Surrogate-model predictions

We ran estimated HSE06 on Na replacing B paired with Hf replacing B in cubic boron arsenide (remark: shallow levels aren't counted) and found that its (+/0) thermodynamic transition level above the valence band edge is 0.5 eV. When Re on Hf's site next to Sr on Hf's site in monoclinic HfO2 in P21/c is calculated with ML-HSE06 (remark: shallow levels aren't counted), the (0/-) thermodynamic transition level above the valence band edge is 3.04 eV. When Ba on Al's site next to C on O's site in α-Al2O3 in R-3c is calculated with ML-estimated HSE06 (remark: shallow levels aren't counted), the (-/2-) thermodynamic transition level above the valence band edge is 5.42 eV. We ran ML-predicted HSE06 on a Ni interstitial paired with a Co interstitial in bixbyite yttrium oxide (remark: shallow levels aren't counted) and found that its (-/2-) thermodynamic transition level above the valence band edge is 5.57 eV. When a Mn interstitial paired with a H interstitial in 4H-silicon carbide is calculated with surrogate HSE06 (remark: shallow levels aren't counted), the (+/0) thermodynamic transition level above the valence band edge is 1.69 eV. We ran ML-HSE06 on a N interstitial paired with P replacing Si in β-silicon nitride in P63/m (remark: shallow levels aren't counted) and found that its (2-/4-) thermodynamic transition level above the valence band edge is 5.11 eV. We ran surrogate HSE06 on a Mn interstitial paired with substitutional Ge in silicon (remark: shallow levels aren't counted) and found that its (+/0) thermodynamic transition level above the valence band edge is 1 eV. We ran estimated HSE06 on a Li interstitial paired with Na replacing Hf in monoclinic HZO in Pc (long-range-ordered alloy) (remark: shallow levels aren't counted) and found that its (+/0) thermodynamic transition level above the valence band edge is 0.8 eV.